Approximate values from a learned model for materials that may not exist (not calculations)

| formula | space group | method | transverse speed of sound [km/s] |
|---|---|---|---|
| HfTa4SnMoSe14 | C2/m, no. 12 | ML-r2SCAN+rVV10 | 1.71 |